# ML estimates for possibly hypothetical materials (not calculations)

Cr2Si in No. 189 | ML-DFT-r2SCAN | reflectance (550 nm): 51 %
Sc6As2Ac3Se in No. 12 | ML-DFT-r2SCAN | lowest plasmon: 13 eV